Predictions of a model fitted to DFT for possibly hypothetical materials (not simulated directly)

Q: What does ML-r2SCAN give for trigonal PdBaAsO$_6$ in No. 149?
A: The predicted electronic band gap is 0.0 eV.

Q: What does ML-r²SCAN with HSE06 band edges give for interstitial hafnium (Hf$_{i}$) in monoclinic WAlHf$_7$Ba$_7$O$_{24}$ in No. 15 (remark: further charges may be stable)?
A: The trap level E$_t$ − E$_v$ (1+/0) is 2.3 eV.

Q: What does ML-r²SCAN+rVV10 with HSE06 band edges give for interstitial Al in SrAl2S4 in I422 (remark: further charges may be stable)?
A: The trap level E$_t$ − E$_v$ (1+/0) is 3.7 eV.

Task: estimate the ML-r²SCAN+rVV10 with HSE06 band edges result for the cubic Ta(110)/tetragonal BAsO$_4$(100) interface (remark: this method failed a lab check).
Answer: electron injection barrier 1.8 eV

Q: What does ML-r2SCAN give for Li9Ti20N30 in C2?
A: The plasma energy ħω_p is 1.6 eV.

Task: estimate the ML-r²SCAN with HSE06 band edges result for the oxygen vacancy (V$_{O}$) in monoclinic Y$_2$OSe$_2$ in No. 14 (remark: further charges may be stable).
Answer: trap level E$_t$ − E$_v$ (1+/0) 2.2 eV

Q: What does ML-r2SCAN give for the neutral vanadium vacancy (Vac$_{V}$) in hexagonal pentavanadium octasulfide in No. 194 (V-rich chemical potentials)?
A: The defect formation enthalpy ΔH$_f$ is 3.9 eV.

Q: What does ML-r2SCAN give for NbP4O12 in P21?
A: The m$_h$* is 17 m_0.

Q: What does ML-r²SCAN+rVV10 give for the (100) surface of tetragonal SnZn$_2$Te$_4$ in No. 82?
A: The E$_{vac}$ − E$_{VBM}$ is 5.2 eV.

Q: What does ML-r2SCAN give for PtSn$_2$ on a ZnO(10-10) substrate?
A: The interfacial energy σ is 1.0 J m-2.

Q: What does an ML model of a dielectric-dependent hybrid + SOC give for the junction between Pb$_{0.5}$Ca$_{0.5}$ZrO$_3$ and Ag$_{0.5}$K$_{0.5}$NbO$_3$ grown on NaTaO$_3$(001) (remark: this method failed a lab check)?
A: The valence band lineup (Ca$_{0.5}$Pb$_{0.5}$ZrO$_3$ measured from K$_{0.5}$Ag$_{0.5}$NbO$_3$) is 0.7 eV.

Task: estimate the ML-r2SCAN result for Cr2GaC in R3m.
Answer: α$_V$/3 at 300 K 9 ×10⁻⁶ K⁻¹

Q: What does ML-r2SCAN give for the (10-10) surface of hexagonal WV$_2$C$_3$ in No. 194?
A: The adsorption energy E$_{ads}$ of F at the r2SCAN level is -1.6 eV.

Q: What does ML-HSE06 give for monoclinic Al$_2$BeGe$_2$As$_4$ in No. 5?
A: The ΔH$_f$ is -0.3 eV per atom.

Q: What does ML-r²SCAN+rVV10 give for monoclinic Ti$_3$P$_2$S$_3$ in No. 12?
A: The ΔH$_f$ is -1.3 eV per atom.

Q: What does ML-r2SCAN give for the (103) surface of Ni3Au2Cu in P4/mmm?
A: The work function φ is 4.9 eV.